compound; space group; system; method; surface energy per unit area [J/m²]
trigonal NiGe6Ir47PdPt; P3m1, #156; (11-21) surface; ML-r²SCAN; 2.37
DyZnAsO; P4/nmm; (001) surface; ML-r²SCAN; 0.94
monoclinic Ba2Sn2Sb3P; C2, #5; (1 0 0) surface; ML-r2SCAN+rVV10; 0.52
hexagonal KOTe; P63/mmc, #194; (11-24) surface; ML-r2SCAN+rVV10; 0.27